ML estimates for known or invented materials

Calculations on K3La2BiS6 in C2/m with ML-r²SCAN+rVV10 yield an average electron effective mass of 1.15 m0.

With ML-r2SCAN, we obtain for Ba2BeN2 in #139 an average electron effective mass of 0.53 m0.

With ML-r2SCAN, we obtain for BaAl2S4 in Fddd a hole effective mass of 1.60 m0.

Calculations on the (101) surface of MgAg6Al3 in P21/m with ML-r2SCAN yield a surface energy σ of 0.93 J/m2.